ML-r²SCAN predicts that hexagonal Cu3Fe10VGe4 (No. 193) has an E_form of 0.0 eV per atom.
ML-r2SCAN+rVV10 with HSE06 band edges predicts that ML SnS2 contacted by Ru(10-10) (remark: this method failed a lab check) has an n-SBH of 0.8 eV.